Machine-learning estimates, not calculations

When a L12 NbRh3(100)/hexagonal NbN(10-11) stack is calculated with ML-predicted r2SCAN+rVV10, the work of separation is 4.6 J/m².

We ran ML-predicted r2SCAN+rVV10 on a L21 Co2FeAl(111)/C15 NdMg2(111) stack and found that its work of separation is 3.11 J/m².